# Learned estimates of DFT results for possibly hypothetical materials

crystal; method; result
SrTiO3 (100) (Pm-3m)/BiGaO3 (100) (Pcca); ML-r²SCAN+rVV10 with HSE06 band edges; valence band offset of SrTiO3 with respect to BiGaO3 -0.26 eV
Pmn21 Cu2ZnSiS4(010) on Fd-3m ZnAl2O4(111); ML-r²SCAN+rVV10 with HSE06 band edges; valence band offset of Cu2ZnSiS4 with respect to ZnAl2O4 1.29 eV
P63mc BeO(11-20) on Fd-3m C(100), fit 3; ML-r²SCAN+rVV10 with HSE06 band edges; valence band offset of BeO with respect to C -3.66 eV
GaP (110) (F-43m)/GeS2 (001) (P2_1/c); ML-r²SCAN+rVV10 with HSE06 band edges; valence band offset of GaP with respect to GeS2 1.67 eV
Ag2O3 (010) (Fdd2)/CaSO4 (010) (Cmcm); ML-r²SCAN+rVV10 with HSE06 band edges; valence band offset of Ag2O3 with respect to CaSO4 0.72 eV
Ga2O3 (100) (C2/m)/Y2O3 (110) (Ia-3); ML-r²SCAN+rVV10 with HSE06 band edges; valence band offset of Ga2O3 with respect to Y2O3 -0.59 eV
F-43m BeTe(110) on P-4m2 CdZnTe2(100) [zincblende (110)]; ML-r²SCAN+rVV10 with HSE06 band edges; valence band offset of BeTe with respect to CdZnTe2 -0.03 eV
GaN (11-20) (P6_3mc)/Mg2PN3 (100) (Cmc2_1); ML-r²SCAN+rVV10 with HSE06 band edges; valence band offset of GaN with respect to Mg2PN3 0.59 eV